compound; space group; method; mass density [g/cc]
ScCo3Ge2; P63/mmc; ML-r2SCAN; 7.43
Li7Sr8Nb8(OH)O31; P1; ML-HSEsol; 4.91
Li2AgSn; Fm-3m; ML-r2SCAN; 5.84
TlZr26O54; Fm-3m; ML-r2SCAN; 6.05
C2H8N6O2; Pna21; ML-r2SCAN+rVV10; 1.61
CrWO3; P-1; ML-r2SCAN+U; 8.72
Ra6Ni10As3O14F19; P21/c; ML-r2SCAN; 6.55
HfIr2Zn; P4/mmm; ML-r2SCAN; 17.2
SnVPd4; C2; ML-r2SCAN; 10.5
Sr2PmBiO6; P21/c; ML-r2SCAN+rVV10; 6.79
TeSr9Zn3; P42/nmc; ML-r2SCAN; 3.35
Pd3Pt2Al; Fd-3m; ML-r2SCAN; 13.7
Co4NiBi3Pd9Rh3; I-4m2; ML-r2SCAN; 11.6
LiBaHoWO6; Pc; ML-HSE06; 7.49
BeZn3S4; R-3; ML-r2SCAN; 3.76
HfNb2P; Ama2; ML-r2SCAN; 9.6